Estimated by a model fitted to DFT

At the ML-predicted r²SCAN+rVV10 level, Zn (0001) on YZn (111) shows an interface separation energy of 2.2 J/m2.

At the ML-predicted r²SCAN+rVV10 level, Nb<sub>3</sub>S<sub>4</sub> (10-10) on TiS<sub>3</sub> (001) (remark: this method failed a lab check: work of separation) shows an interface separation energy of 1.27 J/m2.

According to ML-predicted r²SCAN+rVV10, HfMo<sub>2</sub> (100) on Sr<sub>2</sub>ZnN<sub>2</sub> (001) (remark: this method failed a lab check: work of separation) has an interface separation energy of 3.03 J/m2.

According to ML-predicted r²SCAN+rVV10, V<sub>2</sub>GaC (0001) on MgO (100) (remark: this method failed a lab check: work of separation) has an interface separation energy of 0.91 J/m2.

At the ML-predicted r²SCAN+rVV10 level, AlTi<sub>4</sub>N<sub>3</sub> (0001) on ZnSe (111)A (remark: this method failed a lab check: work of separation) shows an interface separation energy of 2.68 J/m2.

According to ML-predicted r²SCAN+rVV10, TiSe<sub>2</sub> (0001) on tetragonal ZrO<sub>2</sub> (101) (remark: this method failed a lab check: work of separation) has an interface separation energy of 0.49 J/m2.

At the ML-predicted r²SCAN+rVV10 level, C2/c Cu6Sn5(100) on Pa-3 MgTe2(110) (remark: this method failed a lab check: work of separation) shows an interface separation energy of 1.09 J/m2.

At the ML-predicted r²SCAN+rVV10 level, Pb (111) on GdTaO<sub>4</sub> (010) (remark: this method failed a lab check: work of separation) shows an interface separation energy of 0.43 J/m2.